Estimates, from a fitted model

ML-estimated volume per atom [Å³]:
Sr₂Ni₃(ClO₂)₂ = 16.00
Zn₂Ag₈S₂C₄BO₃ = 15.62
NdSb12Mo12W = 20.1
Zn₂Si₂Sb₃As = 25.5
NaHgBr₃(H₂O)₂ = 17.72
AgIrF₆ = 14.77
Ga2SiV5 = 13.97
TbAl₉Fe₄Ga₆ = 15.33